Machine-learning estimates, not calculations

Crystal	Symmetry	System	Functional	Remark	Result
monoclinic HfO2	P21/c	one W atom in place of a host Hf atom as a nearest neighbour of interstitial C	ML-HSE06	shallow levels aren't counted	-1/-2 thermodynamic level (from VBM) 4.21 eV
bixbyite Sc2O3	-	F on O's site next to Zn on Sc's site	ML-predicted HSE06	-	binding energy (positive if they attract) (between neutral defects) 4.9 eV
GaAs	F-43m	W_Ga + V_Ga complex [0], zinc-blende	ML-r2SCAN	-	migration barrier 2.26 eV
wurtzite AlN	-	Ti in interstitial configuration [+4]	ML-estimated HSE06	-	migration barrier 2.01 eV